ML estimates for real and hypothetical materials (not first-principles results):

MgPt2Mo5 (Immm) / ML-DFT (r2SCAN) / imaginary relative permittivity (2nk) at 633 nm 34
SrTl(100)/hexagonal CdS(11-20) stack, coincidence cell 3 / ML-r²SCAN+rVV10 with HSE06 band edges (remark: this method failed a lab check) / Schottky barrier Φ_p 2.2 eV